* BaZn4Se4S (Imm2): ML-r2SCAN+rVV10 estimated band gap 2.0 eV
* GaAs0.125P0.875/GaAs0.75Sb0.25 (substrate: GaAs(001)): ML-HSE06+SOC (remark: this method failed a lab check) hole barrier from the first layer into the second -0.6 eV
* TaSbF10 (P-1): ML-r2SCAN+rVV10 formation energy -3.0 eV per atom
* Sc2Mo3N6 (scandium molybdenum nitride) (P6_3/mcm), evaluated at temperature T = 300 K: ML-r²SCAN isotopically pure lattice thermal conductivity 32 W/(m K)
* CuAu(101) coating on TiO2-terminated SrTiO3(001) (cubic perovskite structure): ML-r2SCAN+rVV10 with HSE06 band edges electron barrier 0.4 eV
* La-Y-Sn compound La4YSn3 (I4/mcm): ML-r²SCAN formation energy -0.8 eV per atom
* Al0.875Ga0.125As0.9375P0.0625/AlAs0.6875P0.3125 on GaAs(001): ML-HSE06+SOC (remark: this method failed a lab check) electron barrier from the first layer into the second -0.2 eV
* BP (P6_3mc), Si-on-B substitution: ML-r2SCAN with HSE06 band edges (remark: further charges may be stable) transition level above valence band (+1/0) 1.6 eV
* a-Zn0.69Si0.31O0.68N0.42: ML-r2SCAN+rVV10 (remark: a learned potential made the glass) formation energy -1.5 eV/atom
* AgYSe2 (silver yttrium selenide) (R3m): ML-r²SCAN electron effective mass 0.6 electron masses
* GeS2 (Fdd2), Y-on-Ge substitution: ML-r2SCAN+rVV10 with HSE06 band edges (remark: further charges may be stable) transition level above valence band (0/-1) 1.3 eV
* VSn (P-1), (001) surface: ML-r²SCAN work function 4.5 eV